Estimated by a model fitted to DFT

Compound; Symmetry; System; Functional; Eb for Mg_Hf (q = -2) + Mn_Hf (q = 0) → (Mg_Hf–Mn_Hf) (q = -2) (isolated defects minus complex) [eV]
monoclinic HfO2; P21/c; Mg on Hf's site next to Mn on Hf's site; surrogate HSE; 0.3